ML-r²SCAN+rVV10 gives non-crystalline Bi0.62Pb0.38O1.31 (remark: a learned potential made the glass) a modulus of elasticity of 31.0 GPa.